ML-RPBE gives the Heusler PbPd₂Sc(210) surface an E_ads(H) from RPBE of -0.20 eV.
ML-RPBE predicts that the orthorhombic Ni₅Si₂Zr(103) surface [Immm, no. 71] has an E_ads(H) from RPBE of -0.61 eV.
ML-RPBE gives the monoclinic H₆Li₂O₆Pb(100) surface [P2₁/c, no. 14] an E_ads(H) from RPBE of -0.14 eV.
ML-RPBE predicts that the monoclinic Ba₄C₉Sr₂(001) surface [C2/m, no. 12] has an E_ads(H) from RPBE of -0.11 eV.
an ML model of the study of adsorption in HSE06 (starting from r2SCAN's structures) gives the rhombohedral LiO₃Sb(112̄0) surface [R3c, no. 161] an E_ads of CO (HSE06) of -0.88 eV.
ML-RPBE gives the (10-11) surface of Ta3CoSi4 [R3] a ΔE_OH* (RPBE) of -0.98 eV.
ML-RPBE gives the tetragonal Co₄Pt(101) surface [I4/m, no. 87] an E_ads(O) from RPBE of -0.01 eV.
an ML model of the study of adsorption in HSE06+D4 (starting from r2SCAN's structures) predicts that the orthorhombic Ca₂Ga₆NiPdSr₂(110) surface [Cmcm, no. 63] has an adsorption energy of oxygen from HSE06 with the D4 dispersion correction of -1.53 eV.
ML-RPBE predicts that the monoclinic FeSi₃Zn₂(001) surface [Cc, no. 9] has a ΔE_CH₃* (RPBE) of 0.42 eV.
an ML model of the study of adsorption in HSE06+D4 (starting from r2SCAN's structures) gives the orthorhombic AgCaSn₂(010) surface [Cmcm, no. 63] an adsorption energy of hydrogen from HSE06 with the D4 dispersion correction of 0.11 eV.
ML-r2SCAN gives the monoclinic FeGeNSr₂(001) surface [P2₁/m, no. 11] a H adsorption energy (r2SCAN) of -0.45 eV.
ML-RPBE gives the (211) surface of Sc2HfGe2 [P4/mbm] an E_ads(N) from RPBE of -2.63 eV.
an ML model of the study of adsorption in HSE06+D4 (starting from r2SCAN+rVV10's structures) predicts that the Cr23C6-type B₆Co₂₃(110) surface has a ΔE_ads(COOH) at the HSE06-D4 level of -1.90 eV.
an ML model of the study of adsorption in HSE06+D4 (starting from r2SCAN's structures) gives the (011) surface of Sc8Ga2Al [Immm] a ΔE_ads(HCOO) at the HSE06-D4 level of -3.88 eV.
ML-RPBE predicts that the orthorhombic Li₂Sn₅Sr₃(130) surface [Cmcm, no. 63] has an E_ads(N) from RPBE of 0.42 eV.
ML-r2SCAN predicts that the tetragonal Mg₅Po₄S(107) surface [I4̄m2, no. 119] has an O adsorption energy (r2SCAN) of 0.26 eV.